Surrogate-model predictions

zinc-blende ZnTe, Si hopping between interstitial positions, +2 charge state / ML-DFT-r2SCAN / migration barrier: 0.91 eV
tungstenite (tungsten disulfide) (P6₃/mmc), Si-vacancy pair (Si(W)–V(W)) / estimated DFT-HSE06 / pairing energy (positive means attraction) for neutral defects: 0.88 eV
diamond-cubic germanium, Ta hopping between interstitial positions, neutral / surrogate DFT-HSE06 / migration barrier: 1.85 eV
CuAu-I ordered InGaAs2 (P-4m2), Sc on In's site next to Si on Ga's site, an ordered alloy / ML-predicted DFT-HSE06 / pairing energy (positive means attraction) for Sc(In)× + Si(Ga)• ⇌ (Sc(In)-Si(Ga))•: -0.02 eV
baddeleyite (zirconia), Sb-F pair (Sb(Zr)–Fᵢ) / ML-predicted DFT-HSE06 / pairing energy (positive means attraction) for Fermi energy at mid-gap: 0.32 eV
sapphire (alumina), Li-Fe pair (Li(Al)–Feᵢ) / estimated DFT-HSE06 (remark: shallow levels aren't counted) / trap level Et − Ev (-/2-): 6.11 eV
4H-silicon carbide (P6₃mc), Mo-O pair (Mo(C)–O(C)) / ML-predicted DFT-HSE06 / pairing energy (positive means attraction) for Mo(C)′ + O(C)× ⇌ (Mo(C)-O(C))′: 1.37 eV
rhombohedral yttrium oxyfluoride, Cr hopping between interstitial positions, +2 charge state / estimated DFT-r2SCAN / migration barrier: 2.03 eV
cubic gallium arsenide, H-N pair (Hᵢ–Nᵢ) / ML-estimated DFT-HSE06 / pairing energy (positive means attraction) for neutral defects: 2.58 eV
wurtzite gallium nitride, Ge-Hf pair (Ge(Ga)–Hf(Ga)) / surrogate DFT-HSE06 / pairing energy (positive means attraction) for Ge(Ga)• + Hf(Ga)• ⇌ (Ge(Ga)-Hf(Ga))••: -0.44 eV
monoclinic HZO (Pc), Sr-vacancy pair (Sr(Hf)–V(Hf)), alloy with ordered site occupancy / estimated DFT-HSE06 / pairing energy (positive means attraction) for Sr(Hf)× + V(Hf)× ⇌ (Sr(Hf)-V(Hf))×: 1.74 eV
monoclinic HfO2 (P21/c), Li on Hf's site next to interstitial Li / ML-predicted DFT-HSE06 / pairing energy (positive means attraction) for Fermi energy at the conduction band edge: 1.33 eV
ZrN (Fm-3m), Pt migration by the vacancy mechanism, rock-salt, on N's site, paired with a vacancy of N / ML-DFT-r2SCAN / migration barrier: 3.72 eV
cubic indium oxide, Be-Si pair (Be(In)–Si(In)) / estimated DFT-HSE06 (remark: shallow levels aren't counted) / trap level Et − Ev (+/0): 1.22 eV
zinc-blende gallium phosphide, S-vacancy pair (S(P)–V(P)) / surrogate DFT-HSE06 / pairing energy (positive means attraction) for neutral defects: 1.83 eV
diamond-cubic carbon, Ga–vacancy pair moving on the C sublattice, +1 charge state / ML-DFT-HSE06 / migration barrier: 9.56 eV
β-gallium oxide, Br-O pair (Br(O)–Oᵢ) / ML-estimated DFT-HSE06 / pairing energy (positive means attraction) for Fermi level at the host's own trapped hole's level: -0.5 eV
β-silicon nitride, Be-Ca pair (Be(Si)–Ca(Si)) / ML-DFT-HSE06 / pairing energy (positive means attraction) for Be(Si)′′ + Ca(Si)′′ ⇌ (Be(Si)-Ca(Si))′′′′: -1.91 eV
wurtzite ZnO (P63mc), Sn on Zn's site next to interstitial Be / estimated DFT-HSE06 / pairing energy (positive means attraction) for Sn(Zn)• + Beᵢ•• + e⁻ ⇌ (Sn(Zn)-Beᵢ)••: 0.01 eV
zinc-blende cadmium telluride, Ar hopping between interstitial positions, neutral / ML-DFT-HSE06 / migration barrier: 0.78 eV
α-quartz SiO2 (P3221), F on O's site next to interstitial K / ML-estimated DFT-HSE06 (remark: shallow levels aren't counted) / trap level Et − Ev (0/2-): 7.47 eV
cubic calcium fluoride, In-Y pair (In(Ca)–Y(Ca)) / ML-predicted DFT-HSE06 / pairing energy (positive means attraction) for Fermi energy at the conduction band edge: 0.04 eV
sphalerite zinc selenide, P-W pair (P(Zn)–W(Zn)) / estimated DFT-HSE06 / pairing energy (positive means attraction) for Fermi energy at mid-gap: 0.09 eV
InP (F-43m), Sr migration by the vacancy mechanism, zinc-blende, on In's site, paired with a vacancy of In, charge -4 / ML-estimated DFT-HSE06 / migration barrier: 1.98 eV
zinc-blende boron nitride, Co hopping between interstitial positions, +1 charge state / ML-DFT-r2SCAN / migration barrier: 1.29 eV
c-silicon, C-O pair (C(Si)–O(Si)) / ML-estimated DFT-HSE06 / pairing energy (positive means attraction) for neutral defects: 1.15 eV
hexagonal La2O3 (P-3m1), C on La's site next to F on O's site / estimated DFT-HSE06 / pairing energy (positive means attraction) for C(La)• + F(O)• ⇌ (C(La)-F(O))••: 0.45 eV
InGaZnO4 (P2/m), W on In's site next to interstitial Na, an ordered alloy / surrogate DFT-HSE06 (remark: shallow levels aren't counted) / trap level Et − Ev (3+/2+): 2.3 eV
bixbyite yttrium oxide, vanadium hopping between interstitial positions, +3 charge state / ML-estimated DFT-HSE06 / migration barrier: 1.72 eV
sinoite (disilicon dinitride oxide), vacancy-Cu pair (V(N)–Cuᵢ) / estimated DFT-HSE06 / pairing energy (positive means attraction) for Fermi energy at the conduction band edge: 1.21 eV
rock-salt magnesium oxide, In-Sc pair (In(Mg)–Sc(Mg)) / ML-predicted DFT-HSE06 (remark: shallow levels aren't counted) / trap level Et − Ev (2+/+): 5.54 eV
alpha-quartz germanium dioxide (P3₁21), Sn-Zr pair (Sn(Ge)–Zr(Ge)) / ML-estimated DFT-HSE06 / pairing energy (positive means attraction) for Fermi energy at mid-gap: -0.07 eV